# ML estimates for materials that may not exist

When a crystalline Mo₃PtC₄/a-HfSiO₄ stack, with 7 interfacial O atoms per nm² is calculated with ML-r²SCAN (remark: a learned potential made the glass; this method failed a lab check), the eWF is 4.94 eV.

When largely disordered LaTa on amorphous Al2O3 is calculated with ML-r²SCAN (remark: a learned potential made the glass; this method failed a lab check), the eWF is 3.26 eV.

We ran ML-r²SCAN on a MnZr/a-HfO₂ stack (remark: a learned potential made the glass; this method failed a lab check) and found that its eWF is 3.50 eV.

We ran ML-r²SCAN on a Bi₃Ta/a-ZrO₂ stack (remark: a learned potential made the glass; this method failed a lab check) and found that its eWF is 4.35 eV.

When a HgSn/a-HfO₂ stack is calculated with ML-r²SCAN (remark: a learned potential made the glass; this method failed a lab check), the eWF is 4.14 eV.

We ran ML-r²SCAN on a Nb₃Hf/a-Al₂O₃ stack, with 4.5 interfacial O atoms per nm² (remark: a learned potential made the glass; this method failed a lab check) and found that its eWF is 3.92 eV.

When largely disordered Zr3Ni on amorphous Al2O3 with 2 O/nm² between them is calculated with ML-r²SCAN (remark: a learned potential made the glass; this method failed a lab check), the eWF is 3.60 eV.

We ran ML-r²SCAN on a MgNi/a-HfO₂ stack, with 2 interfacial O atoms per nm² (remark: a learned potential made the glass; this method failed a lab check) and found that its eWF is 3.61 eV.

We ran ML-r²SCAN on a crystalline TaWC₂/a-HfO₂ stack, with 4.5 interfacial O atoms per nm² (remark: a learned potential made the glass; this method failed a lab check) and found that its eWF is 4.13 eV.

When a Lu₃Zr/a-Al₂O₃ stack, with 2 interfacial O atoms per nm² is calculated with ML-r²SCAN (remark: a learned potential made the glass; this method failed a lab check), the eWF is 3.38 eV.

When crystalline Ta3TiN4 on amorphous HfO2 is calculated with ML-r²SCAN (remark: a learned potential made the glass; this method failed a lab check), the eWF is 4.69 eV.

When a largely disordered LaMg/a-Al₂O₃ stack, with 2 interfacial O atoms per nm² is calculated with ML-r²SCAN (remark: a learned potential made the glass; this method failed a lab check), the eWF is 3.15 eV.

When a TaTc/a-SiO₂ stack is calculated with ML-r²SCAN (remark: a learned potential made the glass; this method failed a lab check), the eWF is 4.06 eV.

We ran ML-r²SCAN on a Cr₃Ni/a-HfO₂ stack (remark: a learned potential made the glass; this method failed a lab check) and found that its eWF is 4.03 eV.

When a Zr₃Mn/a-Al₂O₃ stack is calculated with ML-r²SCAN (remark: a learned potential made the glass; this method failed a lab check), the eWF is 3.65 eV.

When a chromium/a-HfSiO₄ stack is calculated with ML-r²SCAN (remark: a learned potential made the glass; this method failed a lab check), the eWF is 4.20 eV.